# Machine-learning estimates for possibly hypothetical materials (not first-principles results)

PdCu3/O-terminated diamond(110) was studied in ML-r²SCAN with HSE06 band edges (remark: this method failed a lab check), where its electron barrier height equals 3.36 eV.
Ag3C4V6 (2-1-12) (#162) was studied in ML-r2SCAN, where its E_vac − E_F equals 4.11 eV.
Within ML-r2SCAN, amorphous Ta0.74Nb0.12La0.07Ti0.07O2.395 (remark: a learned potential made the glass) is found to have a total dielectric constant (electronic + ionic) of 20.4.
Cu6GeIr (#187) was studied in ML-r2SCAN, where its estimated E_gap equals 0.00 eV.
Within ML-r²SCAN+rVV10, C23H22O5 (P1) is found to have a m_h* of 12.2 m₀.
Within ML-r2SCAN, BiCo7O12 (10-1) (#12) is found to have a r²SCAN adsorption energy of CH3 of -0.14 eV.
Within ML-r²SCAN with HSE06's shift, amorphous Y0.48Ta0.44Hf0.08O1.98 (remark: a learned potential made the glass; this method failed a lab check) is found to have an estimated band gap energy by the Tauc method of 4.99 eV.
an Ia-3 Lu2O3(100)/Fm-3m PbTe(100) heterostructure was studied in ML-r²SCAN+rVV10 with HSE06 band edges, where its valence band offset (Lu2O3 relative to PbTe) equals -2.63 eV.
Within ML-r2SCAN, Cu7Mg2ScYb5 (#14) is found to have a B_0 of 56 GPa.
Within ML-HSE06 with spin–orbit coupling, the MgxZn1−xO (x = 0.0625)/AlxGa1−xN (x = 0.25) interface on a (0001) GaN substrate (remark: this method failed a lab check) is found to have a conduction band offset (Al0.25Ga0.75N relative to Mg0.0625Zn0.9375O) of 0.56 eV.
AlBi3O6 (110) (#36) was studied in an ML model of the study of adsorption in HSE06 (starting from r²SCAN's structures), where its E_ad of S using HSE06 equals 0.70 eV.
AuPd6W (001) (#123) was studied in ML-r2SCAN, where its E_vac − E_F equals 4.87 eV.